Estimates for ideal, clean interfaces

tetragonal SrGa4(103)/B2 VTc(100) was studied in ML-predicted r2SCAN+rVV10, where its work of separation W_sep equals 3.49 J/m².
Within ML-predicted r2SCAN+rVV10, MAX-phase Ti2GaN(0001)/hexagonal MoTe2(0001) (remark: this method failed a lab check: work of separation) is found to have a work of separation W_sep of 1.89 J/m².
Within ML-predicted r2SCAN+rVV10, face-centered cubic Ag(110)/cubic GaAs(100) (remark: this method failed a lab check: work of separation) is found to have a work of separation W_sep of 1.43 J/m².
tetragonal BaHfN2(001)/rhombohedral BaSnF6(11-20) was studied in ML-predicted r2SCAN+rVV10, where its work of separation W_sep equals 0.61 J/m².
Within ML-predicted r2SCAN+rVV10, orthorhombic BiTi8O7(010)/tetragonal LaOF(100) (remark: this method failed a lab check: work of separation) is found to have a work of separation W_sep of 1.07 J/m².
Within ML-predicted r2SCAN+rVV10, cubic Ar(111)/tetragonal Li2CN2(101) is found to have a work of separation W_sep of 0.1 J/m².
orthorhombic Pt2Ge3(001)/fcc Ac(111) was studied in ML-predicted r2SCAN+rVV10, where its work of separation W_sep equals 2.57 J/m².
Within ML-predicted r2SCAN+rVV10, cubic CsPbBr3(110)/orthorhombic KNbO3(100) is found to have a work of separation W_sep of 0.42 J/m².
Within ML-predicted r2SCAN+rVV10, a film of Na(110) on LiCl(001) (rock salt structure) (remark: this method failed a lab check: a work of adhesion's change between two substrates) is found to have a work of separation W_sep of 0.25 J/m².
P-43m Cu3NbSe4(110) on Pm-3m PbTiO3(110) was studied in ML-predicted r2SCAN+rVV10, where its work of separation W_sep equals 0.87 J/m².
Pm-3m TiRe(100) on P-421m AgYTe2(001) was studied in ML-predicted r2SCAN+rVV10 (remark: this method failed a lab check: work of separation), where its work of separation W_sep equals 2.28 J/m².
Within ML-predicted r2SCAN+rVV10, monoclinic ZrSe3(001)/cubic FeS2(100) is found to have a work of separation W_sep of 0.34 J/m².
a film of K(110) on LiYF4(101) (scheelite structure) was studied in ML-predicted r2SCAN+rVV10 (remark: this method failed a lab check: a work of adhesion's change between two substrates), where its work of separation W_sep equals 0.42 J/m².
β-Ba2TiO4(10-1)/orthorhombic Ta3N5(001) was studied in ML-predicted r2SCAN+rVV10, where its work of separation W_sep equals 1.68 J/m².
Pm-3m ErMg(110) on P4/mmm TiAlN2(001) [rock salt (100)] was studied in ML-predicted r2SCAN+rVV10, where its work of separation W_sep equals 2.25 J/m².
Within ML-predicted r2SCAN+rVV10, P6/mmm LaGa2(10-12) on Fm-3m Ag(111) is found to have a work of separation W_sep of 1.7 J/m².
Within ML-predicted r2SCAN+rVV10, a film of Na(110) on BiOCl(001) (matlockite structure) (remark: this method failed a lab check: a work of adhesion's change between two substrates) is found to have a work of separation W_sep of 0.64 J/m².
α2-Ti3Al(10-10)/tetragonal ZrSiSe(001) was studied in ML-predicted r2SCAN+rVV10, where its work of separation W_sep equals 1.91 J/m².
Within ML-predicted r2SCAN+rVV10, NaCl-type HoAs(100)/WC-type ZrTe(11-20) is found to have a work of separation W_sep of 1.17 J/m².
Within ML-predicted r2SCAN+rVV10, tetragonal FePt(101)/tetragonal Ta2B(101) is found to have a work of separation W_sep of 4.15 J/m².
orthorhombic Ru2Si(100)/cubic Cu3TaS4(110) was studied in ML-predicted r2SCAN+rVV10 (remark: this method failed a lab check: work of separation), where its work of separation W_sep equals 2.12 J/m².
B2 YAg(110)/orthorhombic GeS(001) was studied in ML-predicted r2SCAN+rVV10 (remark: this method failed a lab check: work of separation), where its work of separation W_sep equals 1.71 J/m².
Within ML-predicted r2SCAN+rVV10, cubic CaF2(111)/cubic CaS(100) is found to have a work of separation W_sep of 0.52 J/m².
Fm-3m Pt(111) on I-42m Cu2CdGeTe4(110) was studied in ML-predicted r2SCAN+rVV10 (remark: this method failed a lab check: work of separation), where its work of separation W_sep equals 2 J/m².